Output of a DFT surrogate for real and hypothetical materials.

Crystal  Symmetry  Functional  E(next same-spin CB) − E(lowest CB) [eV]
Ra3Cd3B6RuO18  Pma2  ML-DFT-r2SCAN  0.02
IrEuI₃  C2/m  ML-r2SCAN+rVV10  0.22
GdTlSeTe  R3m  ML-r2SCAN+rVV10  0.02
CoMgK₂F₆  Fm-3m  ML-r2SCAN+U  1.05